Predictions of a model fitted to DFT for real and hypothetical materials

1. Ti₅Re₄ in P3̄m1: ML-DFT (r2SCAN) shear modulus 83 GPa